* Ba2P7Cl in P21/m, No. 11, (102) slab: ML-r2SCAN ionization potential 4.47 eV
* In8Cr7IrO24 in P-1, No. 2, (1-11) slab: ML-r2SCAN+U ionization potential 5.08 eV
* PbGdFeTiO6 in P21, No. 4, (001) slab: ML-r2SCAN ionization potential 4.95 eV
* Hg2ZnSe2S in Cmc21, No. 36, (130) slab: ML-r2SCAN+rVV10 ionization potential 5.74 eV
* Na2Mg3Te4 in Pm, (102) surface: ML-r2SCAN+rVV10 ionization potential 5.20 eV
* Ba4Sn2SbAsO13 in C2, No. 5, (001) slab: ML-r2SCAN ionization potential 4.74 eV
* Sr2PbHfO6 in P21/c, No. 14, (011) slab: ML-r2SCAN+rVV10 ionization potential 4.86 eV
* KAlHF3 in Cmmm, No. 65, (110) slab: ML-r2SCAN ionization potential 6.34 eV
* KZn3S6 in P-62m, (11-21) surface: ML-r2SCAN ionization potential 4.77 eV
* CaMgSnO4 in Imma, No. 74, (011) slab: ML-r2SCAN ionization potential 4.37 eV
* Mg2VNi3Sb3 in Cc, (111) surface: ML-r2SCAN+rVV10 ionization potential 4.28 eV
* Rb3NaAl4H16 in Pmm2, No. 25, (010) slab: ML-r2SCAN ionization potential 5.64 eV
* In2TiO5 in Pbam, No. 55, (121) slab: ML-r2SCAN ionization potential 6.79 eV
* BaMn3S4 in P3121, (01-11) surface: ML-r2SCAN ionization potential 4.66 eV
* Y2OSe2 in Immm, No. 71, (011) slab: ML-r2SCAN ionization potential 5.86 eV
* V3O7F in Pmmn, (100) surface: ML-r2SCAN ionization potential 8.69 eV
* KTh2Si6As11 in P4bm, No. 100, (110) slab: ML-r2SCAN ionization potential 4.45 eV
* SrV3O8 in P21/m, (10-1) surface: ML-r2SCAN ionization potential 5.85 eV
* RaCd2As2 in P-3m1, (01-11) surface: ML-r2SCAN ionization potential 3.64 eV
* Sr2BiFeO6 in P21/m, No. 11, (100) slab: ML-r2SCAN+U ionization potential 5.64 eV
* Sb2NiMnO6 in P21/c, No. 14, (10-1) slab: ML-r2SCAN ionization potential 4.84 eV
* Rb4CaBr6 in R-3c, No. 167, (11-20) slab: ML-r2SCAN+rVV10 ionization potential 6.06 eV
* Ba2ZrSiO6 in Fm-3m, No. 225, (211) slab: ML-r2SCAN ionization potential 5.49 eV
* NdFeO3 in Pnma, (112) surface: ML-r2SCAN+U (remark: 4f levels left out) ionization potential 5.83 eV